crystal  space group  system  functional  migration energy barrier [eV]
Hg5TlBr11  C2/m  Br vacancy migration, ion charge: -1, path: the easiest  ML-r2SCAN+rVV10 on a learned potential's paths  0.7
ZrBaO3  Pbam  Ba vacancy migration, ion charge: 2, path: the easiest  ML-HSE06 on a learned potential's paths  3.5
Zr6AlN4  Cmcm  N_i diffusion, path: the easiest  ML-r2SCAN on a learned potential's paths  1.8
Zr11Nb6Si10Ge3  Pmma  Si migration by the interstitial mechanism, path: the easiest  ML-r2SCAN on a learned potential's paths  1.4
La6TeO12  I-42m  La vacancy migration, ion charge: 3, path: the easiest  ML-HSE06 on a learned potential's paths  2.1
La2TeO6  Pm  La_i diffusion, ion charge: 3, path: the easiest  ML-r2SCAN on a learned potential's paths  1.5
FrBH4  Pnma  Fr migration by the vacancy mechanism, charge: 1, path: the easiest  ML-HSE06 on a learned potential's paths  0.5
AlAsO4  P2/c  O vacancy migration, ion charge: -2, path: the easiest  ML-r2SCAN on a learned potential's paths  1.5
MoN  P-6m2  N vacancy migration, path: the easiest  ML-r2SCAN on a learned potential's paths  1.6
CsBi4Se7  C2/m  Se migration by the interstitial mechanism, charge: 2, path: the easiest  ML-r2SCAN+rVV10 on a learned potential's paths  0.5
La2SeO6  P21/c  La vacancy migration, ion charge: 3, path: the easiest  ML-r2SCAN on a learned potential's paths  1.8
Ti2BaS5  C2  Ba vacancy migration, ion charge: 2, path: the easiest  ML-r2SCAN on a learned potential's paths  1.5
ScSn5La8  I-4  La_i diffusion, path: the easiest  ML-r2SCAN on a learned potential's paths  0.6
AgScS2  I-42d  Ag migration by the vacancy mechanism, charge: 1, path: the easiest  ML-r2SCAN on a learned potential's paths  0.4
MoGd2O6  I41/acd  Gd vacancy migration, ion charge: 2, path: the easiest  ML-HSE06 on a learned potential's paths  2.0
Zn2CSiN4  I-4  Zn vacancy migration, ion charge: 2, path: the easiest  ML-r2SCAN on a learned potential's paths  0.9